Surrogate-model predictions for materials that may not exist.

ML-DFT-r2SCAN predicts that As1 Te4 [P4/mcc] has a resistivity at 300 K of 44.6 μΩ cm.
ML-r2SCAN with HSE06 band edges predicts that W incorporated on the Ta sublattice in InTaO₄ (indium tantalate) [P2/c] (remark: further charges may be stable) has a transition level above valence band (+1/0) of 4.02 eV.